Rough figures, taken from calculations and perturbed at random

alpha-quartz SiO2 [P3221], N on O's site next to Zr on Si's site by approximate HSE06 → binding energy (positive if they attract) (between neutral defects) -0.54 eV
monoclinic ZrO2 [P21/c], La on Zr's site next to La on Zr's site by approximate HSE06 (remark: the host may rearrange around La_Zr–La_Zr(0)) → binding energy, neutral complex from neutral partners 0.55 eV
o-HfO2 [Pca21], N replacing an O atom beside Mg in place of one Hf atom by approximate HSE06 → binding energy (positive if they attract) (Mg_Hf(-2) + N_O(-1) → Mg_Hf–N_O(-3)) -0.81 eV
4H-SiC, nearest-neighbour pair of the Ga-on-Si substitution and Ge substituting for Si by approximate HSE06 → charge-neutral pair binding energy 0.18 eV
rhombohedral LaAlO3, 1NN complex of one N atom in place of a host O atom with the V_La defect by approximate HSE06 → binding energy of the -4 complex -0.77 eV
bixbyite In2O3 [Ia-3], single Ga atom replacing In and the In monovacancy side by side by approximate HSE06 → binding energy (positive if they attract) (Ga_In(0) + v_In(0) → Ga_In–v_In(0)) 0.58 eV